Predictions of a model fitted to DFT for known or invented materials (not first-principles results)

When amorphous Si57Al24B11Ba8 oxide is calculated with ML-r²SCAN with HSE06's shift (remark: a learned potential made the glass; this method failed a lab check), the predicted band gap energy by the Tauc method is 6.81 eV. When amorphous Si37Ga63 is calculated with ML-r²SCAN with HSE06's shift (remark: a learned potential made the glass; this method failed a lab check), the predicted band gap energy by the Tauc method is 1.13 eV. We ran ML-r²SCAN with HSE06's shift on a-Bi18.6Si17.9O63.6 (remark: a learned potential made the glass; this method failed a lab check) and found that its predicted band gap energy by the Tauc method is 4.04 eV. We ran ML-r²SCAN with HSE06's shift on amorphous germanium-tellurium-sulfur (12 at.% Ge, 84 at.% Te and 4 at.% S) (remark: a learned potential made the glass; this method failed a lab check) and found that its predicted band gap energy by the Tauc method is 0.57 eV. When amorphous silicon-antimony-tellurium-selenium (28 at.% Si, 6 at.% Sb, 8 at.% Te and 58 at.% Se) is calculated with ML-r²SCAN with HSE06's shift (remark: a learned potential made the glass; this method failed a lab check), the predicted band gap energy by the Tauc method is 1.97 eV. When a-Mg20.2Al11.3Nb8.9O59.5 is calculated with ML-r²SCAN with HSE06's shift (remark: a learned potential made the glass; this method failed a lab check), the predicted band gap energy by the Tauc method is 4.60 eV. We ran ML-r²SCAN with HSE06's shift on a-B14.4Hf10.6Nb9.2O65.8 (remark: a learned potential made the glass; this method failed a lab check) and found that its predicted band gap energy by the Tauc method is 4.49 eV. When a-Hf26.7Y5.5Al2.4O65.3 is calculated with ML-r²SCAN with HSE06's shift (remark: a learned potential made the glass; this method failed a lab check), the predicted band gap energy by the Tauc method is 5.52 eV. When amorphous Ta60Al30Hf10 oxide is calculated with ML-r²SCAN with HSE06's shift (remark: a learned potential made the glass; this method failed a lab check), the predicted band gap energy by the Tauc method is 4.83 eV. We ran ML-r²SCAN with HSE06's shift on a-Zr22.6Mg20.8O37.9N18.7 (remark: a learned potential made the glass; this method failed a lab check) and found that its predicted band gap energy by the Tauc method is 3.52 eV. When amorphous sodium-selenium-sulfur (24 at.% Na, 58 at.% Se and 18 at.% S) is calculated with ML-r²SCAN with HSE06's shift (remark: a learned potential made the glass; this method failed a lab check), the predicted band gap energy by the Tauc method is 1.66 eV. We ran ML-r²SCAN with HSE06's shift on amorphous Hf74Mg19Al7 oxynitride with 31% N (remark: a learned potential made the glass; this method failed a lab check) and found that its predicted band gap energy by the Tauc method is 3.75 eV. We ran ML-r²SCAN with HSE06's shift on a-Lu20Y10.8Sc9.2O60 (remark: a learned potential made the glass; this method failed a lab check) and found that its predicted band gap energy by the Tauc method is 5.24 eV. When amorphous Au85Sc15 oxide is calculated with ML-r²SCAN with HSE06's shift (remark: a learned potential made the glass; this method failed a lab check), the predicted band gap energy by the Tauc method is 3.16 eV. We ran ML-r²SCAN with HSE06's shift on amorphous Te57Cu23W20 oxide (remark: a learned potential made the glass; this method failed a lab check) and found that its predicted band gap energy by the Tauc method is 3.56 eV. We ran ML-r²SCAN with HSE06's shift on amorphous Ge61Zr30Ti9 oxide (remark: a learned potential made the glass; this method failed a lab check) and found that its predicted band gap energy by the Tauc method is 4.83 eV. When a-Si26.6Y12O41.8N19.6 is calculated with ML-r²SCAN with HSE06's shift (remark: a learned potential made the glass; this method failed a lab check), the predicted band gap energy by the Tauc method is 4.93 eV. When amorphous Se23Ge38Te39 is calculated with ML-r²SCAN with HSE06's shift (remark: a learned potential made the glass; this method failed a lab check), the predicted band gap energy by the Tauc method is 0.63 eV. We ran ML-r²SCAN with HSE06's shift on a-Zr16.7Ti14.7Si2O66.7 (remark: a learned potential made the glass; this method failed a lab check) and found that its predicted band gap energy by the Tauc method is 4.28 eV. We ran ML-r²SCAN with HSE06's shift on a-Al14.8Si10.5B8.6Ca5.1O61.1 (remark: a learned potential made the glass; this method failed a lab check) and found that its predicted band gap energy by the Tauc method is 6.63 eV. We ran ML-r²SCAN with HSE06's shift on amorphous B60Mo20Si14Hf6 oxide (remark: a learned potential made the glass; this method failed a lab check) and found that its predicted band gap energy by the Tauc method is 4.47 eV. We ran ML-r²SCAN with HSE06's shift on a-Ti21.1Ta8.4Lu2.9O67.6 (remark: a learned potential made the glass; this method failed a lab check) and found that its predicted band gap energy by the Tauc method is 4.17 eV. We ran ML-r²SCAN with HSE06's shift on amorphous hafnium-sulfur (22 at.% Hf and 78 at.% S) (remark: a learned potential made the glass; this method failed a lab check) and found that its predicted band gap energy by the Tauc method is 2.41 eV. We ran ML-r²SCAN with HSE06's shift on amorphous Si49Mo42Y9 oxide (remark: a learned potential made the glass; this method failed a lab check) and found that its predicted band gap energy by the Tauc method is 4.27 eV. We ran ML-r²SCAN with HSE06's shift on a-Hf30.1Y6.6O49.3N13.9 (remark: a learned potential made the glass; this method failed a lab check) and found that its predicted band gap energy by the Tauc method is 3.86 eV. When a-Ti10.2Si9.8Zr9.5Ta3.3O67.2 is calculated with ML-r²SCAN with HSE06's shift (remark: a learned potential made the glass; this method failed a lab check), the predicted band gap energy by the Tauc method is 4.45 eV. We ran ML-r²SCAN with HSE06's shift on a-Hf24.21Zr6.63Si1.33Ta1O66.83 (remark: a learned potential made the glass; this method failed a lab check) and found that its predicted band gap energy by the Tauc method is 5.24 eV. We ran ML-r²SCAN with HSE06's shift on a-Hf18.7Sn14.7O66.7 (remark: a learned potential made the glass; this method failed a lab check) and found that its predicted band gap energy by the Tauc method is 3.81 eV. When amorphous indium-germanium-silicon-tellurium (24 at.% In, 15 at.% Ge, 12 at.% Si and 49 at.% Te) is calculated with ML-r²SCAN with HSE06's shift (remark: a learned potential made the glass; this method failed a lab check), the predicted band gap energy by the Tauc method is 0.57 eV. We ran ML-r²SCAN with HSE06's shift on a-Te20.3Zr8.8Y3.9K2.1O65 (remark: a learned potential made the glass; this method failed a lab check) and found that its predicted band gap energy by the Tauc method is 3.78 eV. We ran ML-r²SCAN with HSE06's shift on a-Hf23.1Lu6.5Si4.8O65.6 (remark: a learned potential made the glass; this method failed a lab check) and found that its predicted band gap energy by the Tauc method is 5.62 eV. We ran ML-r²SCAN with HSE06's shift on a-Ta17.4Ti6.5Nb5.6O70.5 (remark: a learned potential made the glass; this method failed a lab check) and found that its predicted band gap energy by the Tauc method is 4.30 eV.